NaCeSiS4 (space group P21) | ML-r2SCAN+rVV10 and HSE06 | high-frequency dielectric constant 4.3
VOF3 (space group C2/m, no. 12) | ML-r2SCAN and r2SCAN+rVV10 | high-frequency dielectric constant 2.8
BiCu2Cs4P (space group Amm2, no. 38) | ML-r2SCAN and r2SCAN+rVV10 | high-frequency dielectric constant 6.5
Ru2CsK3O8 (space group C2/c, no. 15) | ML-r2SCAN and HSE06 | high-frequency dielectric constant 2.9
WSnYLiO6 (space group P2_1, no. 4) | ML-DFT-r2SCAN | ε_elec from r2SCAN 4.8
PbNa2O3 (space group C2/c, no. 15) | ML-DFT-r2SCAN | high-frequency dielectric constant 4.2
βII-VLi3O4 | ML-DFT-HSE06 | high-frequency dielectric constant 3.0
Be2OI2 (space group Ibam, no. 72) | ML-DFT-HSE06 | high-frequency dielectric constant 3.8